ML estimates for real and hypothetical materials (not calculations):

## a-Sn0.59Al0.37In0.04O1.795
ML-DFT-r2SCAN results
remark: a learned potential made the glass
zero-frequency dielectric constant: 13

## amorphous Ti56Fe44 oxynitride with 13% N
ML-DFT-r2SCAN results
remark: a learned potential made the glass
zero-frequency dielectric constant: 26